Machine-learning estimates, not calculations

surrogate r2SCAN+rVV10 run on Pm-3m Pd3Sn(111) on R-3m Cs2O(0001) (remark: this method failed a lab check: work of separation) finished: work of separation = 0.66 J/m²
surrogate r2SCAN+rVV10 run on hexagonal Ti2AlC(0001)/hexagonal Cd(10-10) interface finished: work of separation = 3.27 J/m²